To the reader: each result here is what a machine-learned model estimates the named functional would give, not a calculation or measurement. Some random noise has been added.

Evaluating the relaxed adhesion energy (work per area to split the interface, minimized over which surface keeps the impurity) for rock salt-structured NaCl(001) covered first with 6.5 atoms/nm² of Cl and then with Au(001) (remark: this method failed a lab check: a work of adhesion's change between two substrates) with ML-r²SCAN+rVV10 gives about 0.4 J/m².
Note on an overlayer of In(101) on Hf-terminated orthorhombic perovskite-structured SrHfO3(101) with S at a coverage of 3/4 ML at the buried interface (remark: not checked against measurements): relaxed separation work with ML-r2SCAN is 0.58 J/m².
Estimated work of adhesion (energy per area to part the interface into relaxed surfaces, leaving the impurity where the energy is lower) for CuZn(110)/HfO2(111) (baddeleyite type) with a sheet density of 1.0e15 Cl atoms per cm² between film and substrate (remark: this method failed a lab check: a work of adhesion's change between two substrates) (ML-r²SCAN+rVV10): about 0.4 J/m².
Density functional theory with ML-r2SCAN puts the relaxed work of separation (impurity left on the energetically preferred surface) for Re(0001) on wurtzite-structured ZnO(10-10) with 1.3e15 atoms/cm² of S between them (remark: not checked against measurements) at 0.00 J/m².
For the work of separation after relaxation of Co(0001) bonded to X2 oxyorthosilicate-structured Y2SiO5(-111) with C at a coverage of 0.56 ML in between (remark: this method failed a lab check: a work of adhesion's change between two substrates), ML-r²SCAN+rVV10 yields 0.84 J/m².
Within the ML-r2SCAN approximation, the interfacial work of separation for a layer of Cu3Au(111) on a substrate of ZrO2(101) (tetragonal zirconia type) with 0.95 ML of H sandwiched between them (remark: not checked against measurements) takes the value about 0.3 J/m².
